Estimates, from a fitted model

Parameter used for InAg1.75Sb5.75Se10.45S0.55 — ML-estimated energy gap: 0.98 eV
Parameter used for Na0.63K0.37SbSe2 — ML-estimated energy gap: 1.60 eV
Parameter used for I4/mmm Pb0.85Sn0.15LaO2Cl — ML-estimated energy gap: 3.30 eV
Parameter used for Li0.8Na0.2MgN — ML-estimated energy gap: 3.54 eV